Rough figures, taken from calculations and perturbed at random

At the approximate HSE06 level, a substitutional Ta impurity at the Zr site next to an O vacancy defect (Ta<sub>Zr</sub>–Vac<sub>O</sub>) in monoclinic zirconia shows a (+1/0) level relative to the valence band maximum of 4.52 eV.

At the approximate HSE06 level, a substitutional F impurity at the O site next to the O self-interstitial (F<sub>O</sub>–O<sub>i</sub>) in beta-gallium oxide (remark: the host may rearrange around F_O–O_i(+1); F_O–O_i(-1) has rearranged away from the named sites) shows a (+1/-1) level relative to the valence band maximum of 2.07 eV.

According to approximate HSE06, a substitutional B impurity at the Al site next to a N vacancy defect (B<sub>Al</sub>–Vac<sub>N</sub>) in wurtzite aluminum nitride (remark: B_Al–v_N can rearrange into a lower defect) has a (+1/0) level relative to the valence band maximum of 3.95 eV.

At the approximate HSE06 level, a substitutional Sc impurity at the Hf site next to an O vacancy defect (Sc<sub>Hf</sub>–Vac<sub>O</sub>) in monoclinic hafnium oxide [P2<sub>1</sub>/c, no. 14] shows a (+1/0) level relative to the valence band maximum of 4.33 eV.

According to approximate HSE06, a substitutional C impurity at the Si site next to a substitutional N impurity at the O site (C<sub>Si</sub>–N<sub>O</sub>) in alpha-quartz silica [P3<sub>2</sub>21, no. 154] has a (0/-1) level relative to the valence band maximum of 4.22 eV.

At the approximate HSE06 level, a Ga-on-As antisite next to a substitutional Te impurity at the As site (Ga<sub>As</sub>–Te<sub>As</sub>) in ZB gallium arsenide shows a (0/-1) level relative to the valence band maximum of 0.12 eV.

According to approximate HSE06, B on C's site next to Be on C's site in C [Fd-3m] has a (0/-1) level relative to the valence band maximum of 0.73 eV.

At the approximate HSE06 level, Mg on In's site next to N on O's site in bixbyite In2O3 [Ia-3] shows a (+2/+1) level relative to the valence band maximum of 2.22 eV.

According to approximate HSE06, a substitutional Al impurity at the Hf site next to a substitutional W impurity at the Hf site (Al<sub>Hf</sub>–W<sub>Hf</sub>) in HZO [Pc, no. 7] (ordered alloy structure) (remark: some electrons of Al_Hf–W_Hf(-4) may be the host's own; Al_Hf–W_Hf(-4) may not be converged) has a (-2/-4) level relative to the valence band maximum of 4.73 eV.

At the approximate HSE06 level, a substitutional Al impurity at the Si site next to a Si-on-Hf antisite (Al<sub>Si</sub>–Si<sub>Hf</sub>) in zircon-type hafnium silicate (remark: Al_Si–Si_Hf(+1) can rearrange into a lower defect; Al_Si–Si_Hf can rearrange into a lower defect; the host may rearrange around Al_Si–Si_Hf(+1)) shows a (+1/0) level relative to the valence band maximum of 0.64 eV.

According to approximate HSE06, a substitutional Ge atom next to a substitutional Zn atom (Ge<sub>Si</sub>–Zn<sub>Si</sub>) in diamond cubic silicon has a (+1/0) level relative to the valence band maximum of -0.05 eV.

According to approximate HSE06, a substitutional Al impurity at the B site next to a N vacancy defect (Al<sub>B</sub>–Vac<sub>N</sub>) in h-boron nitride [P6<sub>3</sub>/mmc, no. 194] has a (+1/0) level relative to the valence band maximum of 2.69 eV.

At the approximate HSE06 level, a substitutional Al impurity at the La site next to a substitutional Zr impurity at the La site (Al<sub>La</sub>–Zr<sub>La</sub>) in hexagonal lanthanum oxide shows a (+1/-1) level relative to the valence band maximum of 5.26 eV.

According to approximate HSE06, a substitutional As impurity at the N site next to a substitutional Zn impurity at the Ga site (As<sub>N</sub>–Zn<sub>Ga</sub>) in alpha-gallium nitride (remark: As_N–Zn_Ga can rearrange into a lower defect) has a (0/-1) level relative to the valence band maximum of 1.78 eV.

According to approximate HSE06, Y on Al's site next to a vacancy of O in α-Al2O3 [R-3c] has a (0/-1) level relative to the valence band maximum of 7.88 eV.

At the approximate HSE06 level, a substitutional O impurity at the C site next to a N interstitial defect (O<sub>C</sub>–N<sub>i</sub>) in 4H-silicon carbide (remark: O_C–N_i(+1) can rearrange into a lower defect; O_C–N_i(0) can rearrange into a lower defect; O_C–N_i can rearrange into a lower defect) shows a (+1/0) level relative to the valence band maximum of 2 eV.

According to approximate HSE06, a Se vacancy defect next to a H interstitial defect (Vac<sub>Se</sub>–H<sub>i</sub>) in 2H-tungsten diselenide has a (+1/0) level relative to the valence band maximum of 0.26 eV.

According to approximate HSE06, a substitutional Hf impurity at the Si site next to a substitutional O impurity at the N site (Hf<sub>Si</sub>–O<sub>N</sub>) in β-silicon nitride [P6<sub>3</sub>/m, no. 176] (remark: the host may rearrange around Hf_Si–O_N(-1)) has a (-1/-3) level relative to the valence band maximum of 4.53 eV.

At the approximate HSE06 level, Mg on Al's site next to a vacancy of Al in rhombohedral LaAlO3 [R-3c] (remark: the host may rearrange around Mg_Al–v_Al(+2); the host may rearrange around Mg_Al–v_Al(0)) shows a (+2/0) level relative to the valence band maximum of 0.54 eV.

At the approximate HSE06 level, a substitutional Cl impurity at the S site next to a H interstitial defect (Cl<sub>S</sub>–H<sub>i</sub>) in 2H-tungsten disulfide shows a (0/-1) level relative to the valence band maximum of 1.02 eV.

At the approximate HSE06 level, a vacancy of O next to interstitial H in tetragonal SrTiO3 [I4/mcm] (remark: sensitive to the host's soft mode; the perfect host can distort, which the reference lacks; the atom fills the vacancy) shows a (+3/+1) level relative to the valence band maximum of 2.63 eV.

According to approximate HSE06, a substitutional Ga impurity at the Cd site next to a substitutional In impurity at the Cd site (Ga<sub>Cd</sub>–In<sub>Cd</sub>) in zinc-blende cadmium telluride has a (+2/0) level relative to the valence band maximum of 1.23 eV.

According to approximate HSE06, a substitutional Si impurity at the Y site next to a substitutional Zr impurity at the Y site (Si<sub>Y</sub>–Zr<sub>Y</sub>) in bixbyite yttrium oxide has a (-1/-2) level relative to the valence band maximum of 5.37 eV.